Estimates, from a fitted model

For each compound: ML-estimated band gap [eV]; ML-estimated atomic volume Ω [Å^3]; ML-estimated formation enthalpy [eV/atom]; ML-estimated bulk modulus [gigapascals]
Zn1.9Mn0.1GeSe4, 2.09 24.2 -0.64 45.3
Ta2Sn3Se9, 0.80 25.0 -0.64 35.3
Sr3Al2Zn2S2O5, 3.94 14.97 -2.65 97
triclinic NiP4 (P-1), 0.38 15.49 -0.31 116
NaH2(BrO3)3, 5.41 13.71 -0.42 24.1
rhombohedral Ta3Br8 (R-3m), 0.69 26.7 -1.03 22.1
Se2TlY, 1.54 28.5 -1.53 42.0
Pb0.74Ag0.26Se, 0.28 26.8 -0.40 47.8